Machine-learning estimates for real and hypothetical materials:

argyrodite Li6O(PO4)Br / ML-HSE / electronic dielectric constant 2.66
zirconium tin oxide (Zr15SnO32) (#146) / ML-r²SCAN / electronic dielectric constant 4.88
shandite Co3InSnS2 / ML-r²SCAN / electronic dielectric constant 29.7
lithium chromium cobalt chloride (Li2Cr2CoCl10) (#4) / ML-HSE / electronic dielectric constant 3.38
GdMoO4 (C2/c) / ML-HSE / electronic dielectric constant 4.83
uranium cobalt platinum oxide (U3Co2PtO14) (#11) / ML-r2SCAN+U and HSE06 / electronic dielectric constant 5.61
Bi2Ti2O5S2 (#139) / ML-HSE / electronic dielectric constant 7.76
In23Si2As12P11 (P3m1) / ML-r²SCAN / ε_elec from r2SCAN 11.4
indium gallium oxide (In3Ga5O12) (#8) / ML-HSE / electronic dielectric constant 3.71
Rb2TeO4 (#12) / ML-r²SCAN / ε_elec from r2SCAN 2.67
Na2I3 (C2/m) / ML-r²SCAN / electronic dielectric constant 3.73
Sr5HfAlBiO11 (#2) / ML-r2SCAN+U and HSE06 / electronic dielectric constant 3.83
Ba3Hf3O6(ScO3)2 (P-62m) / ML-r²SCAN / ε_elec from r2SCAN 4.11
potassium niobium selenide (K3NbSe4) (#217) / ML-HSE / electronic dielectric constant 4.31
silver cadmium aluminum telluride (AgCd2AlTe4) (#163) / ML-HSE / electronic dielectric constant 7.15
CdZnSbAs (#29) / ML-r²SCAN / ε_elec from r2SCAN 19.9
Sr2YCu2CoO7 (Fmmm) / ML-HSE / electronic dielectric constant 4.81
CuGaSeS (#24) / ML-HSE / electronic dielectric constant 7.02
CuP2O6 (#15) / ML-r²SCAN / electronic dielectric constant 2.87
calcium bismuth tantalum oxide (Ca2BiTaO6) (#140) / ML-HSE / electronic dielectric constant 4.34
LuCuO2 (R-3m) / ML-HSE / electronic dielectric constant 4.26
GeNbF7 (#4) / ML-r2SCAN and r2SCAN+rVV10 / electronic dielectric constant 2.78
strontium rhodium oxide (SrRh2O4) (#62) / ML-r²SCAN / ε_elec from r2SCAN 7.95
Ba5V3O12Br (P63/m) / ML-r²SCAN / electronic dielectric constant 3.39
Sn6GeO8 (#216) / ML-r2SCANh / electronic dielectric constant 4.86
sodium yttrium magnesium sulfide (NaYMg2S4) (#164) / ML-HSE / electronic dielectric constant 4.43
sodium thallium indium oxide (Na3Tl2InO6) (#3) / ML-HSE / electronic dielectric constant 4.16
strontium copper silver arsenide (Sr2CuAgAs2) (#187) / ML-r²SCAN / ε_elec from r2SCAN 12.5
Li2MgPd3F16 (P-4m2) / ML-r²SCAN / ε_elec from r2SCAN 2.88
Ba3GeS4 (#76) / ML-r²SCAN / ε_elec from r2SCAN 5.25
RaAg2ZnF8 (P-1) / ML-HSE / electronic dielectric constant 2.70
CaZn7O8 (P3m1) / ML-HSE / electronic dielectric constant 3.68